Estimated by a model fitted to DFT

{"compound": "beta-carborundum", "system": "chlorine–zinc complex (ClC–ZnC)", "method": "ML-estimated HSE06", "binding energy (positive if they attract) (between neutral defects) [eV]": 3.43}